Q: What does ML-r²SCAN give for melt-quenched amorphous 85.4SiO2·8.1Al2O3·6.5TiO2 (remark: a learned potential made the glass)?
A: The formation energy per atom is -2.94 eV per atom.

Q: What does ML-r²SCAN give for CaTi2NbIn2 in P4/mmm?
A: The formation energy from the elements is -0.23 eV per atom.

Task: estimate the ML-HSE06 result for C6H16Cl4Cu2O4Pd in No. 2.
Answer: estimated energy gap 3.08 eV

Task: estimate the ML-r²SCAN with hybrid band edges result for amorphous Nb0.6Zr0.4O2.3 on Si (remark: a learned potential made the glass; this method failed a lab check).
Answer: electron barrier height 0.36 eV

Task: estimate the ML-r²SCAN with HSE06 band edges result for Se on As's site in Ti2Ir2BiAs in Pm (remark: further charges may be stable).
Answer: E(+/0) - E_VBM 1.21 eV

Task: estimate the ML-r²SCAN with HSE06 band edges result for a Ba-for-Ag substitution in CdAg2SiSe2S2 in No. 5 (remark: further charges may be stable).
Answer: E(+/0) - E_VBM 1.73 eV

Task: estimate the ML-r²SCAN+rVV10 result for HgAg2SiO3Se in No. 1.
Answer: bulk modulus B 60 GPa

Task: estimate the ML-r²SCAN result for a neutral Co vacancy in La3Co3Cu2Mo3 in I41/amd (Co-rich).
Answer: defect formation energy 1.18 eV

Task: estimate the ML-r²SCAN+U+rVV10 result for MoLa3O6 in No. 187.
Answer: estimated energy gap 2.03 eV

Task: estimate the ML-r²SCAN result for Ca3Zn2Cu2Sn2 in P31m.
Answer: Drude plasma energy ħΩ_p 3.17 eV

Q: What does ML-r²SCAN give for NiCa3H in No. 63?
A: The estimated energy gap is 0.00 eV.

Q: What does ML-r²SCAN give for RhNdSe3 in No. 63 (remark: 4f levels left out)?
A: The estimated energy gap is 0.15 eV.

Task: estimate the ML-r²SCAN+rVV10 result for Sr4GeTeSe in No. 62.
Answer: G-modulus 20.7 GPa

Q: What does ML-r²SCAN+rVV10 give for HoSn3Br3 in P21/m?
A: The bulk modulus B is 19.7 GPa.

Q: What does ML-r²SCAN+U give for YCoB2O6 in P212121 (remark: without LO-TO splitting)?
A: The top zone-centre optical mode is 1369 1/cm.

Q: What does ML-r²SCAN give for Pd14NiGa10Sm6 in No. 225?
A: The Drude plasma energy ħΩ_p is 3.22 eV.

Q: What does ML-r²SCAN, quasi-harmonic to first order give for Ir2Ti2Mg in No. 127?
A: The mean linear thermal expansion coefficient at 300 K from r2SCAN is 8.7 ppm/K.

Q: What does ML-r²SCAN+U give for In2Ni2O5 in No. 12?
A: The effective mass of holes is 2.76 m_e.

Q: What does ML-r²SCAN+rVV10 with HSE06 band edges give for 1L-MoSSe (Se side down) in contact with Ru (10-10) (remark: this method failed a lab check)?
A: The E_c − E_F at the interface is 0.96 eV.

Task: estimate the ML-r²SCAN+rVV10 with HSE06 band edges result for N on Se's site in GeSe2 in P21/c (in the growth that favours it most) (remark: further charges may be stable).
Answer: formation energy (E_F = E_g/2) 2.44 eV

Task: estimate the ML-HSE06 result for a Sn-for-In substitution in In2AgAsS2 in No. 119 (remark: further charges may be stable).
Answer: E(+/0) - E_VBM 0.77 eV

Q: What does ML-r²SCAN+U and HSE06 give for IrGdTeO6 in No. 163?
A: The ε_∞ is 4.44.

Task: estimate the ML-DD-RSH-CAM result for an As self-interstitial in arsenic pentafluoride (AsF5) in No. 194 (remark: further charges may be stable).
Answer: E(+/0) - E_VBM 8.46 eV

Task: estimate the ML-r²SCAN result for pyrochlore terbium stannate.
Answer: formation energy from the elements -2.87 eV per atom